Approximate values: calculated results with some random noise added.

In approximate HSE06 + spin-orbit coupling, the electron SBH shift associated with In_Si at the a-Ti0.50Si0.50/Si contact (sample 9, plane 3, site 4, neighbours: 1 Ti, 4 Si) is 0.48 eV.
Next is the amorphous Ti0.50(Si,Ge)0.50 contact to Si0.5Ge0.5 with Ge replaced by Se at film site 3 (neighbouring atoms 4 Ti and 3 Si, wide sample 3), where approximate HSE06 + spin-orbit coupling puts the electron SBH shift at about 0.02 eV.
What does approximate r2SCAN (Ansatz, on VASP's structure) give for the electron SBH shift of Sb_Si at the a-Pt0.50Si0.50/Si contact (sample 2, plane 1, site 1, neighbours: 2 Pt, 2 Si)? -0.23 eV.
For the electron SBH shift of substitutional As on the Ge site coordinated by 1 Ti and 3 Ge (site 3) in an amorphous Ti0.50(Si,Ge)0.50 contact layer on Si0.5Ge0.5 (sample 11), approximate HSE06 + spin-orbit coupling yields -0.07 eV.
[approximate r2SCAN (Ansatz, on VASP's structure, k points: 3)] The electron SBH shift for As substituting for Si in the film (site 11, 4 Ti and 3 Si neighbors) of the amorphous Ti0.50Si0.50/Si contact (wide sample 5) is 0.06 eV.
For the electron SBH shift for S_Si in the film at the a-Ti0.50(Si,Ge)0.50/Si0.5Ge0.5 interface (sample 1, site 2, neighbors: 2 Ti, 3 Ge, 2 Si), the approximate r2SCAN (VASP, relaxed) value is about 0.06 eV.
Our approximate r2SCAN (Ansatz, on VASP's structure, cutoff ev: 600) estimate of the electron SBH shift for substitutional As on Si site 2 of plane 4, with 4 Si nearest neighbors, in sample 2 of an amorphous Co0.50Si0.50 contact to Si is -0.9 eV.
We consider a-Ti0.62(Si,Ge)0.38/Si0.5Ge0.5 interface model 1 with B_Ge in plane 2 (site 3, first shell of 2 Ge and 2 Si), for which the approximate r2SCAN (VASP, relaxed) electron SBH shift is 0.41 eV.
The short answer is that the approximate r2SCAN (VASP, unrelaxed, k points: 4) electron SBH shift for sulfur in place of germanium at site 6, coordinated to 7 Ti and 2 Si, inside the amorphous Ti0.62(Si,Ge)0.38 layer contacting the Si0.5Ge0.5 substrate (sample 4) is about -0.01 eV.
Evaluating the electron SBH shift for Sb_Si at the a-Co0.50Si0.50/Si contact (sample 1, plane 1, site 2, neighbours: 3 Co, 4 Si) with approximate HSE06 + spin-orbit coupling gives -0.06 eV.
For the phosphorus dopant replacing silicon at site 3 of plane 1, next to 3 Ni, 2 Ge and 1 Si atoms, at the interface between Si0.5Ge0.5 and amorphous Ni0.50(Si,Ge)0.50 (sample 3), the electron SBH shift at the approximate r2SCAN (VASP, relaxed) level of theory is 0.0 eV.
Entry for substitutional B on Si site 2 of plane 3, with 4 Si nearest neighbors, in sample 3 of an amorphous Ni0.50Si0.50 contact to Si: approximate HSE06 + spin-orbit coupling electron SBH shift = 0.61 eV.
Within approximate r2SCAN (Ansatz, on VASP's structure, k points: 4, spin orbit: False), the electron SBH shift for substitutional P on Si site 4 of plane 2, with 4 Si nearest neighbors, in sample 2 of an amorphous Pt0.50Si0.50 contact to Si comes to about -0.48 eV.
For the electron SBH shift of the P dopant occupying Si site 1 in layer 2 of an amorphous Ti0.50(Si,Ge)0.50 contact to Si0.5Ge0.5 (3 Ge and 1 Si nearest neighbors, sample 4), approximate r2SCAN (VASP, relaxed) yields about -0.19 eV.
